Estimated by a model fitted to DFT

O<sub>4</sub>SiZr in I4<sub>1</sub>/amd, (In<sub>Zr</sub> + Sb<sub>Zr</sub>) complex
functional: surrogate HSE06
E<sub>bind</sub> ((In<sub>Zr</sub>-Sb<sub>Zr</sub>)′′ from In<sub>Zr</sub>′ + Sb<sub>Zr</sub>′, energy cost of separating the pair): -0.2 eV

3C-CSi, (P<sub>C</sub> + K<sub>i</sub>) complex
functional: ML-predicted HSE06
E<sub>bind</sub> (neutral defects, energy cost of separating the pair): -0.36 eV